However they are worded, all statements below give machine-learned estimates of the named method's results, not calculations or measurements. Some random noise has been added.

Result for Al2O3 (C2/m) containing the Mn_i defect and the Na-on-Al substitution as nearest neighbours, estimated HSE06 level, pair binding strength (energy by which the neutral pair lies below its separate neutral constituents): about 7.79 eV.
If you need the binding energy (drop in energy from two distant neutral defects to one neutral pair) for TiO2 (I41/amd) containing a vacant O site and the Sb_Ti substitutional defect as nearest neighbours, estimated HSE06 gives 0.7 eV.
Going by estimated HSE06, the pair binding energy (energy of the isolated neutral defects minus that of the neutral pair) for a complex of Cr at an interstitial site and the Cr_Sc substitutional defect at nearest-neighbour separation in Sc2O3 should be 2.64 eV.
Method: estimated HSE06; property: defect-defect binding energy; structure: Te occupying one O site as a nearest neighbour of Sb substituting for O in ZrSiO4 (remark: all defects neutral); value: 2.12 eV.
Here the defect-defect binding energy for the 1NN complex of an extra H atom between lattice sites with the F_Se substitutional defect in zinc-blende ZnSe (remark: all defects neutral) is given by estimated HSE06 as about 2.36 eV.
Note on an extra Na atom between lattice sites adjacent to the Ru-on-Si substitution in HfSiO4: association energy (energy released on pairing, with all species neutral) with estimated HSE06 is about 5.41 eV.
What does estimated HSE06 give for the neutral complex binding energy of Hf occupying one W site with a vacancy left by a missing W atom as its nearest neighbour in WSe2 (P63/mmc)? 0.5 eV.
For C at a site normally held by Cu and Ni on the Cu sublattice on neighbouring sites in cuprite Cu2O, the neutral-pair binding energy expected from estimated HSE06 is 0.74 eV.
The entry for a defect pair in monolayer MoTe2 with Hf occupying one Te site next to one Ta atom adsorbed on the sheet records the estimated HSE06 binding energy (cost of moving the two defects far apart, all species neutral) as 1.5 eV.
When the As_W substitutional defect with one Te atom in place of a host S atom as its nearest neighbour in WS2 (P63/mmc) (remark: all defects neutral) is treated with estimated HSE06, the binding energy is 0.37 eV.
Based on estimated HSE06, the neutral complex binding energy for rutile SnO2 with one Se atom in place of a host O atom sitting right next to Si substituting for Sn is estimated at 0.86 eV.
Based on estimated HSE06, the defect-defect binding energy for the first-neighbour pair formed by one Cu atom in an interstitial position and interstitial Na in BAs (remark: all defects neutral) is estimated at 0.89 eV.
For a defect pair in TiO2 (P42/mnm) with a single Pd atom replacing Ti next to substitutional Ni on the Ti site, we find the estimated HSE06 pairing energy (isolated neutral defects minus neutral pair, positive if bound) to be about 0.86 eV.
Method: estimated HSE06; property: neutral binding energy (referenced to the two isolated neutral defects, positive if pairing is favoured); structure: the F_Se substitutional defect directly beside interstitial C in bulk 2H-WSe2; value: 3.0 eV.
The neutral complex binding energy obtained with estimated HSE06 for a defect pair in monoclinic ZrO2 with Mg on the Zr sublattice next to substitutional Sc on the Zr site is -0.4 eV.
For substitutional Y on the Mg site paired with an empty Mg lattice site at nearest-neighbour distance in rock-salt MgO, the estimated HSE06 pair binding energy (energy of the isolated neutral defects minus that of the neutral pair) is 5.2 eV.
In the estimated HSE06 description of an adsorbed Cu atom next to one Bi atom in place of a host Se atom in monolayer WSe2, the binding energy (cost of moving the two defects far apart, all species neutral) is about 1.3 eV.
At the estimated HSE06 level, the pair binding energy (energy of the isolated neutral defects minus that of the neutral pair) for substitutional H on the Sb site and Si substituting for Sb in adjacent positions in the GaSb (F-43m) lattice is about 0.51 eV.
